Values estimated by a neural network for known or invented materials (not calculations).

monoclinic NiAgZn4 (C2/m) by ML-r²SCAN => imaginary permittivity ε″ at 633 nm 16.5